Estimates, from a fitted model

compound | ML-estimated volume per atom [Å³]
NaAlSi3Se8 is 26
V2O2F9 is 13.9
Sr2V2S3O13 is 13.1
LiTa4Cl11 (Pmma) is 22
Pr3Ni6B6Sn2N7 is 11.8
Sr7H12F2 (P-6) is 15.1
SrZr0.9In0.1O2.95 is 13.8
Li12Cs6Ba4Se13 is 28